Calculated results with some random noise added

According to approximate HSE06, a nearest-neighbor Hf(La)–Sr(La) pair in A-type La₂O₃ has a binding energy (energy released on pairing) for n-type limit, E_F = E_c of 0.23 eV.
According to approximate HSE06, a nearest-neighbor C(As)–Hᵢ pair in zinc blende AlAs (#216) has a binding energy (energy released on pairing) for neutral pair from neutral constituents of 2.51 eV.
According to approximate HSE06, a nearest-neighbor In(Si)–V(Si) pair in c-Si has a binding energy (energy released on pairing) for In(Si)⁻¹ + V(Si)⁻¹ ⇌ (In(Si)-V(Si))⁻² of 2.19 eV.
At the approximate HSE06 level, a nearest-neighbor Al(Zn)–Mg(Zn) pair in InGaZnO₄ (#10) (ordered alloy phase) shows a binding energy (energy released on pairing) for neutral pair from neutral constituents of 0.21 eV.
At the approximate HSE06 level, a nearest-neighbor Nᵢ–Nᵢ pair in alpha-GaN shows a binding energy (energy released on pairing) for Nᵢ⁺¹ + Nᵢ⁺¹ ⇌ (Nᵢ-Nᵢ)⁺² of 1.83 eV.
At the approximate HSE06 level, a nearest-neighbor V(Ti)–Hᵢ pair in antiferrodistortive SrTiO₃ (remark: sensitive to the host's soft mode; the perfect host can distort, which the reference lacks; the host may rearrange around v_Ti–H_i(0); the host may rearrange around v_Ti(0); v_Ti can rearrange into a lower defect) shows a binding energy (energy released on pairing) for neutral pair from neutral constituents of 3.89 eV.
According to approximate HSE06, a nearest-neighbor S(O)–V(O) pair in β-Ga₂O₃ (#12) has a binding energy (energy released on pairing) for S(O)⁰ + V(O)⁰ ⇌ (S(O)-V(O))⁰ of -0.12 eV.
At the approximate HSE06 level, a nearest-neighbor N(Se)–V(Se) pair in cubic ZnSe shows a binding energy (energy released on pairing) for N(Se)⁻¹ + V(Se)⁺² ⇌ (N(Se)-V(Se))⁺¹ of 0.71 eV.
At the approximate HSE06 level, a nearest-neighbor Mg(Hf)–Hᵢ pair in HfZrO₄ (#7) (ordered alloy phase) (remark: the host may rearrange around Mg_Hf(0)) shows a binding energy (energy released on pairing) for neutral pair from neutral constituents of 4.77 eV.
At the approximate HSE06 level, N on O's site next to P on Si's site in ZrSiO4 (I41/amd) shows a binding energy (energy released on pairing) for N(O)⁰ + P(Si)⁺¹ ⇌ (N(O)-P(Si))⁺¹ of 0.31 eV.
According to approximate HSE06, a nearest-neighbor Y(Ge)–Hᵢ pair in alpha-quartz GeO₂ (#152) (remark: Y_Ge can rearrange into a lower defect) has a binding energy (energy released on pairing) for Y(Ge)⁰ + Hᵢ⁺¹ ⇌ (Y(Ge)-Hᵢ)⁺¹ of 1.09 eV.
At the approximate HSE06 level, a nearest-neighbor Hᵢ–Hᵢ pair in zinc blende GaSb (remark: the host may rearrange around H_i(-1)) shows a binding energy (energy released on pairing) for n-type limit, E_F = E_c of 1.62 eV.
At the approximate HSE06 level, a nearest-neighbor F(O)–P(Si) pair in alpha-quartz SiO₂ (#154) (remark: F_O–P_Si(+2) may not be converged) shows a binding energy (energy released on pairing) for F(O)⁺¹ + P(Si)⁺¹ ⇌ (F(O)-P(Si))⁺² of -0.61 eV.
At the approximate HSE06 level, a nearest-neighbor Y(Al)–Y(Al) pair in w-AlN shows a binding energy (energy released on pairing) for p-type limit, E_F = E_v of -0.24 eV.
According to approximate HSE06, a nearest-neighbor Si(As)–Zn(Ga) pair in cubic GaAs has a binding energy (energy released on pairing) for neutral pair from neutral constituents of 0.1 eV.
According to approximate HSE06, interstitial F next to interstitial F in bixbyite In2O3 (Ia-3) (remark: F_i–F_i can rearrange into a lower defect; F_i can rearrange into a lower defect) has a binding energy (energy released on pairing) for Fᵢ⁻¹ + Fᵢ⁻¹ ⇌ (Fᵢ-Fᵢ)⁻² of 0.23 eV.
At the approximate HSE06 level, a nearest-neighbor V(O)–Hᵢ pair in rutile TiO₂ (remark: sensitive to the host's soft mode; the atom fills the vacancy) shows a binding energy (energy released on pairing) for V(O)⁰ + Hᵢ⁰ ⇌ (V(O)-Hᵢ)⁰ of 1.3 eV.
At the approximate HSE06 level, a nearest-neighbor F(O)–Hᵢ pair in zincite (ZnO) (remark: F_O–H_i(+2) is lower with its parts further apart) shows a binding energy (energy released on pairing) for p-type limit, E_F = E_v of -0.7 eV.
At the approximate HSE06 level, Al on Sn's site next to Zn on Sn's site in rutile SnO2 (P42/mnm) shows a binding energy (energy released on pairing) for Al(Sn)⁻¹ + Zn(Sn)⁻² ⇌ (Al(Sn)-Zn(Sn))⁻³ of -0.63 eV.
According to approximate HSE06, a nearest-neighbor Ge(Si)–Ge(Si) pair in beta-Si₃N₄ has a binding energy (energy released on pairing) for neutral pair from neutral constituents of -0.08 eV.
At the approximate HSE06 level, a nearest-neighbor F(O)–Li(Be) pair in α-BeO shows a binding energy (energy released on pairing) for F(O)⁻¹ + Li(Be)⁻¹ ⇌ (F(O)-Li(Be))⁻² of -0.45 eV.
According to approximate HSE06, a nearest-neighbor Sn(Hf)–Nᵢ pair in monoclinic HfO₂ (remark: N_i can rearrange into a lower defect) has a binding energy (energy released on pairing) for Sn(Hf)⁰ + Nᵢ⁰ ⇌ (Sn(Hf)-Nᵢ)⁰ of 0.26 eV.
At the approximate HSE06 level, a nearest-neighbor Ge(Al)–V(Al) pair in alpha-Al₂O₃ (remark: Ge_Al–v_Al can rearrange into a lower defect; v_Al can rearrange into a lower defect) shows a binding energy (energy released on pairing) for neutral pair from neutral constituents of 5.45 eV.
According to approximate HSE06, Si on C's site next to Si on C's site in C (Fd-3m) has a binding energy (energy released on pairing) for Si(C)⁰ + Si(C)⁰ ⇌ (Si(C)-Si(C))⁰ of -2.71 eV.
At the approximate HSE06 level, Ta on W's site next to interstitial H in 2H-WS2 (P63/mmc) shows a binding energy (energy released on pairing) for neutral pair from neutral constituents of 2.37 eV.
At the approximate HSE06 level, a nearest-neighbor Si(Al)–V(Al) pair in rhombohedral LaAlO₃ (remark: the host may rearrange around Si_Al–v_Al(0)) shows a binding energy (energy released on pairing) for neutral pair from neutral constituents of 4.32 eV.
According to approximate HSE06, Cl on Se's site next to a vacancy of Se in 2H-WSe2 (P63/mmc) has a binding energy (energy released on pairing) for n-type limit, E_F = E_c of 0.69 eV.
According to approximate HSE06, a nearest-neighbor Cl(O)–Sc(Zr) pair in monoclinic ZrO₂ has a binding energy (energy released on pairing) for Cl(O)⁰ + Sc(Zr)⁻¹ ⇌ (Cl(O)-Sc(Zr))⁻¹ of 0.74 eV.
At the approximate HSE06 level, a nearest-neighbor F(O)–Ga(Mg) pair in MgO (#225) shows a binding energy (energy released on pairing) for p-type limit, E_F = E_v of -0.77 eV.
At the approximate HSE06 level, a nearest-neighbor Ga(Cd)–In(Cd) pair in zinc blende CdTe (#216) shows a binding energy (energy released on pairing) for Ga(Cd)⁺¹ + In(Cd)⁺¹ + 2 e⁻ ⇌ (Ga(Cd)-In(Cd))⁰ of -0.33 eV.
At the approximate HSE06 level, a nearest-neighbor La(Hf)–Y(Hf) pair in hafnon (HfSiO₄) shows a binding energy (energy released on pairing) for La(Hf)⁰ + Y(Hf)⁻¹ ⇌ (La(Hf)-Y(Hf))⁻¹ of 0.08 eV.
At the approximate HSE06 level, a nearest-neighbor V(Si)–Hᵢ pair in 4H-SiC (remark: v_Si–H_i can rearrange into a lower defect; v_Si(-4) may not be converged; v_Si can rearrange into a lower defect) shows a binding energy (energy released on pairing) for n-type limit, E_F = E_c of 3.2 eV.